Learned estimates of DFT results for real and hypothetical materials (not simulated directly).

We ran an ML model of a dielectric-dependent hybrid+SOC on the β-Al0.75In0.25GaO3/β-AlGaO3 heterojunction, strained to β-Lu2O3 (010) (remark: this method failed a lab check) and found that its conduction band offset of the second layer with respect to the first layer is 0.5 eV.
We ran an ML model of a dielectric-dependent hybrid+SOC on the β-Al1.25In0.5Ga0.25O3/β-(Al0.25Ga0.75)2O3 heterojunction, strained to β-Al1.5Ga0.5O3 (−201) (remark: this method failed a lab check) and found that its conduction band offset of the second layer with respect to the first layer is -0.1 eV.